Estimated by a model fitted to DFT

| formula | symmetry | case | functional | remark | result |
|---|---|---|---|---|---|
| Si (elemental silicon) | - | diffusion of the H_Si-V_Si complex, 1- charge state | ML-predicted r2SCAN meta-GGA | - | migration barrier 1.84 eV |
| baddeleyite-type hafnium(IV) oxide | - | Al_Hf–Na_Hf pair | ML-predicted HSE06 hybrid DFT | shallow levels aren't counted | (2-/4-) level relative to the valence band maximum 2.23 eV |
| SnO | P4/nmm | W migration by the interstitial mechanism, tetragonal, charge +4 | ML-estimated r2SCAN meta-GGA | - | migration barrier 1.27 eV |
| 4H-carborundum | - | F_C–S_C pair | ML-predicted HSE06 hybrid DFT | - | E_bind (neutral pair from neutral constituents, positive = bound) 1.71 eV |